Learned estimates of DFT results for possibly hypothetical materials:

When IrGa on 6H-SiC(0001) is calculated with ML-DFT (r2SCAN), the interface energy is 0.98 J/m².

We ran ML-DFT (r2SCAN) on the Si(111)/YPb3 interface and found that its interface energy is 0.33 J/m².

When the InGaP2(110)/Sc3Si5 interface is calculated with ML-DFT (r2SCAN), the interface energy is 0.05 J/m².

When YB12 on AlGaN2(0001) is calculated with ML-DFT (r2SCAN), the interface energy is 0.47 J/m².

When the AlN(10-10)/Co2Si interface is calculated with ML-DFT (r2SCAN), the interface energy is 2.66 J/m².

We ran ML-DFT (r2SCAN) on the AlGaAs2(110)/MoAl5 interface and found that its interface energy is 1.15 J/m².

We ran ML-DFT (r2SCAN) on the GaSb(110)/Hf4CuSi4 interface and found that its interface energy is 0.93 J/m².

When the α-Ga2O3(0001)/V4As3 interface is calculated with ML-DFT (r2SCAN), the interface energy is 0.91 J/m².

When the GaP(110)/ScAg interface is calculated with ML-DFT (r2SCAN), the interface energy is -1.03 J/m².

We ran ML-DFT (r2SCAN) on the InGaAs2(001)/VNi3 interface and found that its interface energy is 0.91 J/m².

When NbAl3 on AlN(000-1) is calculated with ML-DFT (r2SCAN), the interface energy is 1.95 J/m².

We ran ML-DFT (r2SCAN) on the Ga2AsP(001)/NbC interface and found that its interface energy is 0.74 J/m².